According to an ML model of the study of adsorption in HSE06+D4 (starting from r2SCAN's structures), the (001) surface of Ti2WAl in P4/mmm has a HSE06-D4 adsorption energy of OH of -1.93 eV.
According to an ML model of the study of adsorption in HSE06+D4 (starting from r2SCAN's structures), the (221) surface of GdMg in Pm-3m has a ΔE$_{ads}$ of H (HSE06-D4) of -1.06 eV.
At the ML-RPBE level, the (211) surface of Sm5Ni3C in P21/m shows a ΔE_H (RPBE) of -0.76 eV.
At the ML model of the study of adsorption in HSE06+D4 (starting from r2SCAN's structures) level, the (10$\bar{1}$0) facet of hexagonal VSb (vanadium antimonide) in P6$_{3}$/mmc, hexagonal shows a ΔE$_{ads}$ of S (HSE06-D4) of -1.82 eV.
At the ML-RPBE level, the rhombohedral Y$_{2}$InGa$_{9}$S$_{18}$(21$\bar{3}$4) surface in R$\bar{3}$, rhombohedral shows a ΔE_O (RPBE) of 1.06 eV.
According to an ML model of the study of adsorption in HSE06 (starting from r2SCAN+rVV10's structures), the monoclinic Rb$_{3}$GeSe$_{3}$(010) surface in C2/c, monoclinic has a HSE06 adsorption energy of CO of -0.16 eV.
According to an ML model of the study of adsorption in HSE06+D4 (starting from r2SCAN's structures), the monoclinic Bi$_{2}$Mg$_{7}$O$_{10}$(20$\bar{1}$) surface in P2$_{1}$, monoclinic has a ΔE$_{ads}$ of H (HSE06-D4) of 0.06 eV.
At the ML-RPBE level, the (111) surface of Pt3CuAl4 in Im-3m shows a CO adsorption energy using the revised PBE functional of Hammer, Hansen and Nørskov of -0.57 eV.